Values estimated by a neural network for possibly hypothetical materials (not first-principles results).

Crystal  Symmetry  System  Method  Remark  Result
amorphous Nb84Al16 oxide  -  -  ML-r²SCAN with HSE06's shift  a learned potential made the glass; this method failed a lab check  estimated Tauc gap 4.21 eV
Ga3AlP4  I-42m  Ti on Al's site  an ML model of the study of a defect (r²SCAN, against HSE06's band edges)  further charges may be stable  defect's formation energy in mid-gap, under the growth that favours it 1.82 eV
Y4PdPt3  Pm  -  ML-r²SCAN  -  plasma frequency 3.78 eV
K3Sc2CrTe6  P-1  -  ML-r²SCAN+rVV10  -  energy of formation -1.23 eV/atom
RhIn in contact with AlGaN2 (10-10)  -  -  ML-r²SCAN  -  interface energy 1.97 J/m²
Ag2CdGeTe2S2  Fmm2  -  ML-r²SCAN  -  estimated band gap 0.14 eV
CdSnMo2O6  R3  -  ML-r²SCAN+U  -  bulk modulus 178 GPa
amorphous tantalum barium aluminum silicon oxide (Ba/(Ta+Ba+Al+Si) = 0.34, Al/(Ta+Ba+Al+Si) = 0.06, Si/(Ta+Ba+Al+Si) = 0.06)  -  -  ML-r²SCAN with HSE06's shift  a learned potential made the glass; this method failed a lab check  estimated Tauc gap 5.13 eV
amorphous Zn-N (39 at.% N, balance Zn, density 2.550 g/cm³)  -  -  ML-r²SCAN+rVV10  a learned potential made the glass  formation energy -0.07 eV/atom
P4/nmm BiOBr (001) on top of Pcca BiGaO3 (100), lattice match 2  -  -  ML-r²SCAN+rVV10 with HSE06 band edges  -  valence offset (film less substrate) -1.41 eV
PdPt3Ga2  Pmc21  (013) slab  ML-r²SCAN  -  work function 5.04 eV
Th2COSe  I-4m2  (001) slab  ML-r²SCAN  -  ionization energy 5.21 eV
zinc metatitanate  R-3  -  ML-r²SCAN+rVV10  -  mean electron mass 3.6 m_e
BaHf(PO4)2  C2/m  -  ML-HSE  -  electronic permittivity 2.72
amorphous Si85La10Zn5 oxide  -  -  ML-r²SCAN  a learned potential made the glass  static dielectric constant 5.57
amorphous B50Si50 at 1.993 g/cm³  -  -  ML-r²SCAN+rVV10  a learned potential made the glass  formation energy 0.38 eV/atom